Surrogate-model predictions

Within ML-predicted DFT (r2SCAN), Co migration by the interstitial mechanism in InGaZnO4 [P2/m] (ordered crystalline, charge +3) is found to have a migration barrier of 1.1 eV.

Within estimated DFT (r2SCAN), Co hopping between interstitial positions in ordered zinc-blende As2GaIn [P-4m2] (q=+3) is found to have a migration barrier of 0.8 eV.

Cr hopping between interstitial positions in rutile GeO2 [P42/mnm] (q=0) was studied in ML-estimated DFT (r2SCAN), where its migration barrier equals 1.03 eV.

Within estimated hybrid DFT (HSE06), Nb hopping between interstitial positions in hexagonal BN [P63/mmc] (q=0) is found to have a migration barrier of 0.48 eV.